Calculated results with some random noise added

We ran approximate HSE06 on the Ga_Zr-F_i complex in monoclinic ZrO2 (space group P21/c) (remark: the host may rearrange around F_i(0); F_i can rearrange into a lower defect) and found that its pair binding energy (Ga_Zr(0) + F_i(0) → Ga_Zr–F_i(0)) is 1.97 eV.

When a H atom at an interstitial site beside Si on the Hf site in ferroelectric orthorhombic HfO2 is calculated with approximate HSE06, the binding energy when E_F lies at the conduction band's bottom is -0.84 eV.

We ran approximate HSE06 on the nearest-neighbour configuration of one S atom in place of a host C atom and F at an interstitial site in 4H-SiC (space group P63mc) and found that its binding energy (positive if they attract) (S_C(0) + F_i(-1) → S_C–F_i(-1)) is 1.05 eV.

We ran approximate HSE06 on the C_N-Ga_Al pair in 2H-AlN and found that its defect-pair binding energy for C_N(-1) + Ga_Al(0) → C_N–Ga_Al(-1) is 0.06 eV.